AgAuRh2 (P4/mmm) by ML-r2SCAN => ωp 5.70 eV
UMn4P2 (P42/mnm) by ML-r2SCAN => modulus of elasticity in shear 69 GPa
C12H10CdBr2N6S2 (P2/c) by ML-r2SCAN+rVV10 => me* 5.3 m₀
SnHf2O6 (203) surface (Pca21) by ML-r2SCAN => E_vac − E_VBM 6.84 eV